Estimated by a model fitted to DFT

compound	space group	case	method	remark	result
beta-Ga2O3	-	nearest-neighbor H_i–N_i pair	estimated DFT-HSE06	shallow levels aren't counted	ε(+2/0) − Ev 1.87 eV
HfZrO4	Pc	Al on Hf's site next to P on Hf's site, an ordered alloy	estimated DFT-HSE06	shallow levels aren't counted	ε(+2/+1) − Ev 0.62 eV
bixbyite In2O3	Ia-3, #206	diffusion of interstitial carbon, charge state -2	estimated DFT-r2SCAN	-	migration barrier 1.92 eV
rutile O2Ti	P42/mnm, #136	diffusion of interstitial platinum, charge state +4	ML-DFT-r2SCAN	-	migration barrier 1.53 eV
rhombohedral AlLaO3	-	nearest-neighbor Sn_Al–Vac_O pair	ML-DFT-HSE06	shallow levels aren't counted	ε(+3/+1) − Ev 2.84 eV
α-quartz O2Si	P3221, #154	nearest-neighbor Ba_Si–Zn_Si pair	ML-predicted DFT-HSE06	-	complex binding energy (> 0 is attractive) for Ba_Si′ + Zn_Si′ -> (Ba_Si–Zn_Si)′′ 1.19 eV
diamond-cubic C	Fd-3m, #227	diffusion of interstitial nickel, charge state +1	ML-predicted DFT-r2SCAN	-	migration barrier 0.41 eV
cubic BAs	F-43m	Zr on B's site next to interstitial vanadium (V, which isn't a vacancy)	surrogate DFT-HSE06	shallow levels aren't counted	ε(+1/0) − Ev 1.66 eV
baddeleyite (O2Zr)	-	nearest-neighbor O_Zr–Cu_i pair	surrogate DFT-HSE06	shallow levels aren't counted	Ec − ε(-2/-3) 1.17 eV
wurtzite OZn	P63mc, #186	nearest-neighbor Li_Zn–Zn_i pair	surrogate DFT-HSE06	-	complex binding energy (> 0 is attractive) for Li_Zn′ + Zn_i^•• -> (Li_Zn–Zn_i)^• 2.31 eV
α-Al2O3	-	nearest-neighbor Si_Al–Sn_Al pair	estimated DFT-HSE06	-	complex binding energy (> 0 is attractive) for Fermi energy at mid-gap -0.4 eV
hexagonal La2O3	P-3m1, #164	nearest-neighbor Fe_La–Na_La pair	estimated DFT-HSE06	-	complex binding energy (> 0 is attractive) for Fe_La^× + Na_La^× -> (Fe_La–Na_La)^× 0.6 eV
wurtzite GaN	P63mc	Na on Ga's site next to Nb on Ga's site	estimated DFT-HSE06	-	complex binding energy (> 0 is attractive) for Na_Ga′′ + Nb_Ga^•• -> (Na_Ga–Nb_Ga)^× 2.15 eV
3C-CSi	-	nearest-neighbor Ge_Si–Pt_C pair	estimated DFT-HSE06	-	complex binding energy (> 0 is attractive) for Fermi energy at the conduction band edge 0.12 eV
monoclinic HfO2	P21/c	Fe on Hf's site next to Mg on Hf's site	ML-predicted DFT-HSE06	-	complex binding energy (> 0 is attractive) for Fe_Hf′ + Mg_Hf^× -> (Fe_Hf–Mg_Hf)′ 0.68 eV
zinc-blende AsGa	-	nearest-neighbor Cu_Ga–P_Ga pair	ML-DFT-HSE06	-	complex binding energy (> 0 is attractive) for Cu_Ga′′ + P_Ga^•• -> (Cu_Ga–P_Ga)^× 1.21 eV
HfSiO4	I41/amd	Sr on Si's site next to Ti on Hf's site	ML-estimated DFT-HSE06	-	complex binding energy (> 0 is attractive) for neutral defects 1.16 eV
zinc-blende TeZn	-	nearest-neighbor Al_Zn–F_i pair	ML-predicted DFT-HSE06	-	complex binding energy (> 0 is attractive) for Fermi energy at mid-gap 0.58 eV
GaInO4Zn	P2/m, #10	nearest-neighbor Re_Zn–Vac_In pair, atomically ordered alloy	ML-predicted DFT-HSE06	shallow levels aren't counted	ε(+2/+1) − Ev 0.6 eV
MoS2	P63/mmc	Ga migration by the interstitial mechanism, bulk 2H, charge -1	surrogate DFT-HSE06	-	migration barrier 1.19 eV
cubic O3Y2	-	nearest-neighbor Si_O–Co_i pair	ML-estimated DFT-HSE06	-	complex binding energy (> 0 is attractive) for neutral defects 2.06 eV
CdTe	F-43m	S migration by the vacancy mechanism, zinc-blende, on Te's site, paired with a vacancy of Te, charge +1	ML-estimated DFT-r2SCAN	-	migration barrier 1.4 eV
Si2N2O	Cmc21	As on N's site next to O on N's site	surrogate DFT-HSE06	-	complex binding energy (> 0 is attractive) for Fermi energy at mid-gap 0.33 eV
ZB InP	-	nearest-neighbor Zn_In–Ni_i pair	surrogate DFT-HSE06	-	complex binding energy (> 0 is attractive) for neutral defects 1.03 eV
diamond-cubic Ge	Fd-3m, #227	diffusion of interstitial bromine, charge state -1	estimated DFT-r2SCAN	-	migration barrier 1.17 eV
Cu2O	Pn-3m	Cr migration by the interstitial mechanism, cuprite, charge 0	estimated DFT-r2SCAN	-	migration barrier 0.54 eV
diamond cubic Si	-	nearest-neighbor Pd_Si–Sb_Si pair	ML-DFT-HSE06	-	complex binding energy (> 0 is attractive) for Fermi energy at mid-gap 0.28 eV
tetragonal OSn	P4/nmm, #129	diffusion of interstitial manganese, charge state +2	surrogate DFT-r2SCAN	-	migration barrier 0.58 eV
beta-N4Si3	-	nearest-neighbor Zn_Si–Vac_Si pair	ML-predicted DFT-HSE06	-	complex binding energy (> 0 is attractive) for Zn_Si′′ + Vac_Si′′′ -> (Zn_Si–Vac_Si)′′′′′ -1.81 eV
hexagonal BN	P63/mmc, #194	diffusion of interstitial potassium, charge state +1	ML-predicted DFT-r2SCAN	-	migration barrier 0.31 eV
GaSb	F-43m	Si migration by the vacancy mechanism, zinc-blende, on Ga's site, paired with a vacancy of Ga, charge 0	ML-estimated DFT-r2SCAN	-	migration barrier 1.64 eV
AlAs	F-43m	Mo migration by the interstitial mechanism, zinc-blende, charge +2	ML-DFT-r2SCAN	-	migration barrier 1.36 eV